Rough figures, taken from calculations and perturbed at random.

Using approximate r2SCAN+rVV10 with HSE06 band edges, we find that the conduction offset (film less substrate) for Pnma Sb2Se3(100) on P63/m Si3N4(10-10) is -3.54 eV.
This section concerns sulfur substituted for phosphorus at the interface of In<sub>0.5</sub>Al<sub>0.5</sub>P grown on In<sub>0.5</sub>Ga<sub>0.5</sub>P(001) (2D concentration of 1.55×10¹⁴ atoms per cm²), whose segregation energy (from the interior of In0.5Al0.5P) in approximate DFT (r2SCAN) is about -0.04 eV.
Here the transition level above valence band (0/-2) for an Al–Al defect pair (Al<sub>Hf</sub>–Al<sub>Hf</sub>) in polar orthorhombic hafnia (Pca2<sub>1</sub>, no. 29) (remark: the host may rearrange around Al_Hf–Al_Hf(0)) is given by approximate DFT (r2SCAN) as about 0.97 eV.
With the approximate DFT (r2SCAN) functional, the conduction band offset (Si0.5Ge0.5 less Ge) for the Si<sub>0.5</sub>Ge<sub>0.5</sub>/Ge(001) heterointerface (remark: the alloy is an ordered stand-in) works out to about -0.2 eV.
Modelling a C–Be defect pair (C<sub>O</sub>–Be<sub>Ga</sub>) in β-gallium(III) oxide (C2/m, no. 12) with approximate DFT (r2SCAN), one finds that the metastable transition level above valence band (+1/0) is about 2.01 eV.
The entry for P4/mmm FePt(101) on Pm-3m TmMg(111) records the approximate r2SCAN+rVV10 work of separation as 3.6 J/m².
The approximate r2SCAN+rVV10 with HSE06 band edges prediction for the hole barrier from the lower sheet into the upper of monolayer WTeSe stacked on monolayer W<sub>0.5</sub>Mo<sub>0.5</sub>S<sub>2</sub> (remark: this method failed a lab check: barrier for holes) is -0.6 eV.
With the approximate DFT (r2SCAN) functional, the segregation energy per defect for a Σ7 twist (111) grain boundary in Cu with its roomy atom taken out, in a 2-fold cell works out to -1.00 eV.
For S<sub>i</sub> diffusion in cuprite copper(I) oxide (net charge 0, unpaired electrons: 2), approximate DFT (r2SCAN) gives the migration barrier (in all three dimensions) as 0.8 eV.
We consider a Sr–Si defect pair (Sr<sub>Hf</sub>–Si<sub>Hf</sub>) in HfO<sub>2</sub> (hafnia) (Pca2<sub>1</sub>, no. 29) (remark: some electrons of Si_Hf–Sr_Hf(-4) may be the host's own), for which the approximate hybrid DFT (HSE06) metastable transition level below conduction band (-3/-4) is 0.9 eV.
Estimated binding energy (positive if they attract) (between neutral defects) for a F–F defect pair (F<sub>O</sub>–F<sub>O</sub>) in rutile (titania) (remark: sensitive to the host's soft mode) (approximate hybrid DFT (HSE06)): about 0.17 eV.
Note that the approximate DFT (r2SCAN) segregation energy (from the interior of Si0.5Ge0.5) for Te in place of Ge or Si at the interface of Si0.5Ge0.5 on Ge(001) (1.55×10¹⁴ per cm²) (remark: the alloy is an ordered stand-in) is 0.05 eV.
The value we adopt for the approximate DFT (r2SCAN) valence band offset (AlAs less GaAs) of the interface of AlAs on GaAs(001) is about -0.4 eV.
As for Mn migration by the interstitial mechanism in ZrO2 (P21/c, monoclinic, charge +2, unpaired electrons: 3) (remark: If the spin changes on the way, to 5 unpaired electrons, the barrier in r2SCAN could be as low as 2.84 eV; If the spin changes on the way, to 5 unpaired electrons, the barrier in HSE06 could be as low as 2.46 eV), the migration barrier (along [1 0 1]) with approximate DFT (r2SCAN) comes out at about 3.93 eV.
At the approximate hybrid DFT (HSE06) level, the binding energy (positive if they attract) (between neutral defects) for a Zn–Na defect pair (Zn<sub>Cu</sub>–Na<sub>Cu</sub>) in Cu<sub>2</sub>O (copper(I) oxide) (Pn-3m, no. 224) is about 0.3 eV.
The table lists the approximate r2SCAN+rVV10 with HSE06 band edges valence offset (film less substrate) for a Sc<sub>2</sub>Te<sub>3</sub>(001) [Fddd]/BaTiO<sub>3</sub>(010) [Amm2] junction as 2.91 eV.
With approximate DFT (r2SCAN), the transition level above valence band (0/-1) for Hf on Al's site next to O on N's site in wurtzite AlN (P63mc) is 4.47 eV.
System: Zn on Al's site next to Zr on Al's site in α-Al2O3 (R-3c); functional: approximate hybrid DFT (HSE06); binding energy (positive if they attract) (between neutral defects): 5.79 eV.
